compound  symmetry  system  method  remark  result
Fe0.45Co0.34B0.21 glass  -  -  ML-r2SCAN  a learned potential made the glass  dens. 7.75 g/cc
interface of La0.5Bi0.5ScO3 with Ba0.5Ca0.5ZrO3 on BaTi0.25Ge0.75O3(001)  -  -  an ML model of a dielectric-dependent hybrid + SOC  this method failed a lab check  conduction band offset of the second layer with respect to the first layer 0.34 eV
Sr2HfO4  I4/mmm  Al on Hf's site  ML-DD-RSH-CAM  further charges may be stable  trap level Et − Ev (+1/0) 1.56 eV
rhombohedral Al6Ge5(10-11)/cubic BaSnO3(110) junction  -  -  ML-r2SCAN+rVV10 with HSE06 band edges  -  valence band offset of the film with respect to the substrate 2.99 eV